Surrogate-model predictions

Calculations on the iron–tungsten complex (FeHf–WSi) in HfSiO$_4$ (I4$_1$/amd, tetragonal) with ML-estimated HSE06 (remark: shallow levels aren't counted) yield a transition level above valence band (0/-1) of 4.33 eV.

With ML-estimated HSE06, we obtain for the vacancy–chlorine complex (Vac$_\text{Si}$–Cl$_\text{i}$) in 4H-SiC a binding energy (positive if they attract) (v_Si(-2) + Cl_i(+1) → v_Si–Cl_i(-1)) of 4.48 eV.

Calculations on diffusion of interstitial tantalum in rhombohedral YOF (q = +2) with surrogate r2SCAN yield a migration barrier of 1.79 eV.

With ML-HSE06, we obtain for the molybdenum–iron complex (Mo$_\text{Zr}$–Fe$_\text{i}$) in m-ZrO$_2$ a binding energy (positive if they attract) (Mo_Zr(+2) + Fe_i(+1) → Mo_Zr–Fe_i(+3)) of -0.25 eV.